Estimated by a model fitted to DFT

ML-predicted hybrid DFT (HSE06) gives the La-Ga pair (La_Ga–Ga_i) in zinc-blende gallium(III) antimonide (space group F-43m) a binding energy ((La_Ga–Ga_i) (q = +3) from La_Ga (q = 0) + Ga_i (q = +3), energy released on pairing) of 0.27 eV.
surrogate DFT (r2SCAN) gives Sn interstitial migration in zinc-blende ZnSe (1+ charge state) a migration barrier of 0.84 eV.
ML-estimated hybrid DFT (HSE06) gives the Sb-Y pair (SbZn–YZn) in indium gallium zinc oxide (space group P2/m) (chemically ordered alloy) (remark: shallow levels aren't counted) a (+1/+2) charge transition level below the CBM of 0.01 eV.
ML-predicted hybrid DFT (HSE06) predicts that Mn on Si's site next to Zr on Si's site in β-Si3N4 (space group P63/m) has a binding energy ((Mn_Si–Zr_Si) (q = 0) from Mn_Si (q = 0) + Zr_Si (q = 0), energy released on pairing) of 0.28 eV.